compound & symmetry & case & method & remark & result \\
\hline
orthorhombic Bi$_2$MoO$_6$(110) covered by rutile-type RuO$_2$(110) & - & - & ML-r²SCAN+rVV10 & this method failed a lab check & work of separation 0.9 J m-2 \\
BaFeGaO4 & Cmc21 & (100) surface & ML-r2SCAN & - & surface formation energy 0.9 J m-2 \\
Pt$_6$BiAg$_5$MgBa$_2$ & Cmmm, no. 65 & - & ML-r2SCAN & - & estimated bandgap 0.0 eV \\
HoZr$_{15}$Si$_6$Ni$_5$P$_{26}$ & P$\bar{3}$m1, no. 164 & - & ML-PBEsol & - & bulk modulus B$_0$ 138 GPa \\
amorphous Ge–Te–Se–S (15 at.% Ge, 36 at.% Te, 18 at.% Se and 31 at.% S) & - & - & ML-r²SCAN+rVV10 & a learned potential made the glass & mass density (ρ) 4.3 g/cm3 \\
Lu$_2$PbNa$_2$O$_6$ & C2/m, no. 12 & - & ML-r2SCAN & - & effective mass (holes) 4 m₀ \\
SiTe$_2$Se$_2$ & P2$_1$, no. 4 & neutral Se vacancy defect, Se-rich & ML-r²SCAN+rVV10 & - & defect formation enthalpy ΔH$_f$ 1.3 eV \\
Ba$_3$Si$_2$As$_4$ & C2/c, no. 15 & substitutional Sn impurity at the As site & ML-HSE06 & further charges may be stable & ε(0/+1) − E$_v$ 0.4 eV \\
CaCu2Sc & P63/mmc & - & ML-r2SCAN & - & ΔE$_f$ -0.1 eV/atom \\
Mn2ScAu9 & P4/mmm & - & ML-r2SCAN & - & plasma frequency 4.9 eV \\
tetragonal PrOCl(001) contacted by trigonal Zr$_5$Te$_6$(11$\bar{2}$0) & - & - & ML-r²SCAN+rVV10 with HSE06 band edges & this method failed a lab check; 4f levels left out & n-type barrier height 1.3 eV \\
Co6AuP4 & P-6m2 & - & ML-PBEsol & - & intrinsic resistivity at 300 K 54 μΩ cm \\
monolayer GeSe on Ga(010) & - & - & ML-r²SCAN+rVV10 with HSE06 band edges & this method failed a lab check & n-type barrier height 0.9 eV \\
amorphous Sn57Zn36Ta7 oxide & - & - & ML-r²SCAN+rVV10 & a learned potential made the glass & mass density (ρ) 6.5 g/cm3 \\
amorphous Si52Al38Ta10 oxide & - & - & ML-r2SCAN & a learned potential made the glass & energy of formation per atom -3.0 eV/atom \\
MgNbNi6 & P4/mmm & (001) surface & ML-r2SCAN & - & surface formation energy 2.1 J m-2 \\